{"formula": "CoAl(100) contact to CaSc2O4(001)", "xc": "ML-r2SCAN+rVV10 with HSE06 band edges", "remark": "this method failed a lab check", "electron barrier [eV]": 1.52}